# Estimates from a network trained on simulations for known or invented materials

We ran ML-DFT-r2SCAN on Sn3GeO5 in P21, #4 and found that its vibrational contribution to the free energy at 1000 K is -298 meV per atom. When Ac3O2S in C2/m is calculated with ML-r2SCAN+rVV10, the R(633 nm) is 58.9 %. We ran ML-r2SCAN+rVV10 on CrS4 in P4/mmm, #123 and found that its V/N is 20.1 Å³ per atom. When Y5Ni4Au in Cmmm, #65 is calculated with ML-DFT-r2SCAN, the interband ε2 at 2 eV is 12.7.